Please note that all values here are machine-learned estimates of the indicated method's results, not actual calculations or measurements. Some random noise has been added.

Density functional theory with ML-predicted r²SCAN puts the relaxed work of separation (cost per unit area of detaching the film, with the impurity on the more favourable face) for the Pb(001)/caesium chloride-type RuSi(110) boundary decorated with hydrogen at 9.8 atoms per nm² (remark: not checked against measurements) at 0.5 J/m^2.
Checked the ML-predicted r²SCAN best-site segregation energy (interface minus semiconductor interior) for one gallium atom in place of a host Si atom sitting between the V3Si film and the SiGe(001) surface (remark: an idealized interface) and got -0.4 eV.
According to ML-predicted r²SCAN, the segregation energy (dopant energy at the best interface site minus that inside the semiconductor) for a single boron atom replacing Si at the buried interface of TaIr3 (relaxed from COD 1538001)-covered Si(001) (remark: an idealized interface) equals -0.9 eV.
The value we adopt for the ML-predicted r²SCAN segregation energy of chromium at an interstitial site at the interface of BaGe on Si(001) (remark: an idealized interface) is -1.51 eV.
For a defect pair of a Ti substitutional and a F substitutional in silicon-I, the binding energy (positive if they attract) (between neutral defects) expected from ML-predicted HSE is 3.02 eV.
When a layer of RuAl(110) on a substrate of CrB-type NbB(111) with an amount of oxygen equivalent to 0.40 ML sandwiched between them (remark: this method has passed no lab check, and failed one on pairs that react) is treated with ML-predicted r²SCAN+rVV10, the relaxed work of adhesion is 2.7 J/m^2.
